Please note that all values here are machine-learned estimates of the indicated method's results, not actual calculations or measurements. Some random noise has been added.

In the ML-DFT-HSE06 description of the (Co_i–Sn_Si) defect complex in zincblende Si0.5Ge0.5 (chemically ordered alloy), the association energy (neutral defects, energy released on pairing) is 0.0 eV.
Property: capture energy (drop in energy on adding one neutral interstitial to the neutral cluster); system: the molybdenum interstitial added to a vacancy with three Sb on neighbouring lattice sites in Ge (germanium); ML-DFT-HSE06 value: about 1.9 eV.
ML-DFT-HSE06 puts the Eb (positive means attraction) for neutral pair from neutral constituents for Fe on Si's site next to interstitial Zn in diamond cubic Si (Fd-3m) at 2.9 eV.
The total cluster binding energy that ML-DFT-HSE06 assigns to the NAl3V complex in Ge (remark: all defects neutral) is about 2.7 eV.
Using ML-DFT-HSE06, we find that the incremental interstitial binding energy for Ge containing an extra oxygen atom between lattice sites attached to the As4V complex (remark: all defects neutral) is 0.4 eV.
Modelling interstitial Al next to interstitial Cl in diamond-cubic Ge (Fd-3m) with ML-DFT-HSE06, one finds that the Eb (neutral defects, positive if bound) is 0.4 eV.
For a system consisting of a La–Ru defect pair (La_Si–Ruᵢ) in silicon-I, the ML-DFT-HSE06 pair binding energy (neutral pair from neutral constituents, positive means attraction) is 2.54 eV.
The value we adopt for the ML-DFT-HSE06 binding energy Eb for neutral defects (energy cost of separating the pair) of a defect pair of a vacancy on the silicon sublattice and the vanadium interstitial in zinc-blende SiGe (ordered arrangement of the alloy atoms) is 3.0 eV.
Here the total cluster binding energy for a cluster of two Te and two Al substituted next to a vacancy in diamond-cubic Ge (Fd3̄m) (remark: all defects neutral) is given by ML-DFT-HSE06 as about 5.06 eV.
